Machine-learning estimates, not calculations

[ML-predicted HSE06] α-quartz GeO2, fluorine–magnesium defect pair (F_O–Mg_Ge) (remark: shallow levels aren't counted): (+2/+1) thermodynamic transition level above the valence band edge = 0.28 eV
[ML-estimated HSE06] cubic CaF2, niobium–oxygen defect pair (Nb_Ca–O_F): binding energy (positive if bound) for Fermi level in the middle of the gap = 1.62 eV
[ML-estimated HSE06] Si (Fd-3m), Nb migration by the interstitial mechanism, diamond-cubic, charge +2: migration barrier = 2.14 eV
[estimated HSE06] hexagonal GaN, scandium–sodium defect pair (Sc_Ga–Na_i): binding energy (positive if bound) for neutral defects = 0.11 eV
[estimated HSE06] α-quartz SiO2, copper–oxygen defect pair (Cu_i–O_i): binding energy (positive if bound) for neutral defects = 4.77 eV
[ML-HSE06] Cu2O (Pn-3m), C on O's site next to Y on Cu's site: binding energy (positive if bound) for C_O⁻¹ + Y_Cu⁺² ⇌ (C_O–Y_Cu)⁺¹ = 1.59 eV
[ML-HSE06] polar orthorhombic HfO2 (Pca2_1), fluorine–lutetium defect pair (F_O–Lu_Hf) (remark: shallow levels aren't counted): (+1/0) thermodynamic transition level above the valence band edge = 0.4 eV
[ML-estimated HSE06] Ga2O3 (C2/m), interstitial chromium diffusion, β-phase, charge state +1: migration barrier = 0.32 eV
[ML-r2SCAN] Al2O3 (C2/m), aluminum-vacancy-assisted migration of aluminum-site strontium, θ-phase, charge state -4: migration barrier = 2.97 eV
[ML-HSE06] cubic Y2O3, arsenic–barium defect pair (As_Y–Ba_Y): binding energy (positive if bound) for Fermi level in the middle of the gap = 0.74 eV
[surrogate HSE06] zinc-blende Si0.5Ge0.5, tantalum–vacancy defect pair (Ta_Si–V_Ge), chemically ordered alloy (remark: shallow levels aren't counted): (-1/-2) thermodynamic transition level below the conduction band edge = 0.34 eV
[estimated HSE06] antiferrodistortive TiSrO3, iron–magnesium defect pair (Fe_Sr–Mg_Ti): binding energy (positive if bound) for Fe_Sr⁻¹ + Mg_Ti⁻² ⇌ (Fe_Sr–Mg_Ti)⁻³ = -0.06 eV
[ML-predicted HSE06] zircon-type ZrSiO4, iron–rhenium defect pair (Fe_Zr–Re_Zr): binding energy (positive if bound) for Fe_Zr⁻² + Re_Zr⁻¹ ⇌ (Fe_Zr–Re_Zr)⁻³ = -0.22 eV
[ML-HSE06] 4H-SiC, boron–magnesium defect pair (B_Si–Mg_C) (remark: shallow levels aren't counted): (-1/-2) thermodynamic transition level above the valence band edge = 2.3 eV
[surrogate HSE06] c-In2O3, tantalum–copper defect pair (Ta_In–Cu_i) (remark: shallow levels aren't counted): (+3/+2) thermodynamic transition level below the conduction band edge = 0.16 eV
[surrogate HSE06] CuAu-I ordered InGaAs2 (P-4m2), B on In's site next to Li on Ga's site, an ordered alloy: binding energy (positive if bound) for Fermi level at the conduction band minimum = 0.13 eV
[ML-predicted HSE06] zircon-type HfSiO4, cadmium–manganese defect pair (Cd_Si–Mn_Si) (remark: shallow levels aren't counted): (-3/-4) thermodynamic transition level below the conduction band edge = 2.36 eV
[estimated HSE06] 3C-GaP, fluorine–tellurium defect pair (F_P–Te_P) (remark: shallow levels aren't counted): (+1/-1) thermodynamic transition level above the valence band edge = 1.64 eV
[ML-HSE06] β-Si3N4 (P63/m), La on Si's site next to Te on N's site: binding energy (positive if bound) for La_Si⁺¹ + Te_N⁺¹ ⇌ (La_Si–Te_N)⁺² = 1.85 eV
[ML-predicted HSE06] diamond-cubic Ge, arsenic–tellurium defect pair (As_Ge–Te_Ge): binding energy (positive if bound) for As_Ge⁺¹ + Te_Ge⁺² + e⁻ ⇌ (As_Ge–Te_Ge)⁺² = -0.25 eV
[ML-HSE06] periclase (MgO), gallium–scandium defect pair (Ga_Mg–Sc_Mg) (remark: shallow levels aren't counted): (+2/0) thermodynamic transition level above the valence band edge = 5.14 eV
[ML-estimated HSE06] rutile TiO2, barium–iron defect pair (Ba_Ti–Fe_Ti) (remark: shallow levels aren't counted): (-3/-4) thermodynamic transition level above the valence band edge = 3.21 eV
[surrogate HSE06] wurtzite BeO (P6_3mc), rhenium–nitrogen defect pair (Re_Be–N_i): binding energy (positive if bound) for Fermi level at the conduction band minimum = -0.96 eV
[surrogate HSE06] zinc-blende InP (F-43m), vacancy–sodium defect pair (V_In–Na_i): binding energy (positive if bound) for V_In⁻³ + Na_i⁺¹ ⇌ (V_In–Na_i)⁻² = 1.56 eV
[ML-predicted r2SCAN] WSe2 (P6_3/mmc), interstitial vanadium diffusion, bulk 2H, charge state +2: migration barrier = 1.47 eV
[surrogate HSE06] c-BN, beryllium–tin defect pair (Be_B–Sn_B): binding energy (positive if bound) for Be_B⁻¹ + Sn_B⁺¹ ⇌ (Be_B–Sn_B)⁰ = 0.75 eV
[estimated HSE06] m-ZrO2, aluminum–carbon defect pair (Al_Zr–C_i): binding energy (positive if bound) for neutral defects = 3.72 eV
[surrogate HSE06] C (Fd-3m), Zn on C's site next to interstitial Mn: binding energy (positive if bound) for neutral defects = 6.69 eV
[ML-r2SCAN] ZnTe (F-43m), zinc-vacancy-assisted migration of zinc-site copper, zinc-blende, charge state -2: migration barrier = 1.26 eV
[surrogate HSE06] zinc-blende GaAs, hafnium–titanium defect pair (Hf_Ga–Ti_Ga): binding energy (positive if bound) for Hf_Ga⁺¹ + Ti_Ga⁰ ⇌ (Hf_Ga–Ti_Ga)⁺¹ = 0.06 eV
[ML-HSE06] wurtzite ZnO, iodine–magnesium defect pair (I_O–Mg_Zn) (remark: shallow levels aren't counted): (+2/+1) thermodynamic transition level above the valence band edge = 0.11 eV
[estimated HSE06] HfZrO4 (Pc), Ge on Zr's site next to interstitial Zr, an ordered alloy (remark: shallow levels aren't counted): acceptor ionization energy (0/-1) = 4.73 eV